Machine-learning estimates for possibly hypothetical materials (not first-principles results):

| Crystal | Space group | System | Theory | Result |
|---|---|---|---|---|
| YMg2CBi | P4/mmm | (103) face | ML-DFT (r2SCAN) | work function 3.37 eV |
| ordered Cs0.5K0.5LiSe | P4mm | - | ML-DFT (r2SCAN) | mean lattice thermal conductivity with one isotope of each element at 300 K by the Boltzmann equation in r2SCAN 1.69 W/(m K) |